Task: estimate the ML-r2SCAN result for NbGa12 (Fm-3m) (remark: without LO-TO splitting).
Answer: ω<sub>max</sub>(Γ) 259 cm-1

Q: What does ML-r2SCAN+rVV10 give for amorphous Sr41S13Se46 (remark: a learned potential made the glass)?
A: The density ρ is 4.50 g/cm³.

Task: estimate the ML-r2SCAN result for RbAuSe<sub>2</sub> (P6<sub>3</sub>/mmc, no. 194).
Answer: ε<sub>∞</sub> (r2SCAN) 6.53

Q: What does ML-r2SCAN give for BiZn2VO6 (P-1)?
A: The static relative permittivity is 15.6.

Q: What does ML-r2SCAN+rVV10 with HSE06 band edges give for the Cu<sub>3</sub>Au(111)–1L PbI<sub>2</sub> interface (remark: this method failed a lab check)?
A: The Schottky barrier Φ<sub>n</sub> is 0.00 eV.

Q: What does ML-r2SCAN give for ordered Ba<sub>1.5</sub>Sr<sub>1.5</sub>BiRu<sub>4</sub>Pt<sub>4</sub> (C2/m, no. 12)?
A: The B<sub>0</sub> is 93 GPa.

Q: What does ML-r2SCAN give for the (101) surface of RbY(SeO3)2 (Pnma)?
A: The E<sub>vac</sub> − E<sub>VBM</sub> is 5.50 eV.

Q: What does ML-DD-RSH-CAM with spin-orbit coupling give for Be5Sb2Te4 (I41/amd)?
A: The estimated energy gap is 1.40 eV.

Q: What does ML-r2SCAN+rVV10 give for CsIrTe<sub>2</sub> (R-3m, no. 166)?
A: The estimated energy gap is 0.95 eV.

Task: estimate the ML-r2SCAN result for Sn<sub>2</sub>Rh (R-3m, no. 166).
Answer: estimated energy gap 0.00 eV

Task: estimate the ML-r2SCAN+rVV10 result for the (001) surface of Mn3Ta8Se16 (Pmna).
Answer: work function φ 4.73 eV

Q: What does ML-DD-RSH-CAM give for gallium incorporated on the germanium sublattice in In<sub>2</sub>Ge<sub>2</sub>O<sub>7</sub> (Fd-3m, no. 227) (remark: further charges may be stable)?
A: The (+1/0) donor level above the valence band is 1.18 eV.

Q: What does ML-r2SCAN give for the Y<sub>3</sub>H<sub>9</sub>Al<sub>2</sub>(123) surface (Immm, no. 71)?
A: The work function φ is 3.16 eV.

Q: What does ML-r2SCAN with HSE06's shift give for melt-quenched amorphous S<sub>41</sub>Se<sub>50</sub>Ti<sub>9</sub> (remark: a learned potential made the glass; this method failed a lab check)?
A: The estimated Tauc-plot optical bandgap is 1.53 eV.

Task: estimate the ML-r2SCAN+D3 result for melt-quenched amorphous Ga<sub>10</sub>In<sub>12</sub>S<sub>25</sub>Te<sub>53</sub> (remark: a learned potential made the glass).
Answer: estimated bandgap energy with band tails omitted 1.10 eV

Task: estimate the ML-r2SCAN result for Ca4Sn7SeS12 (Pnma).
Answer: shear modulus of elasticity 22.7 GPa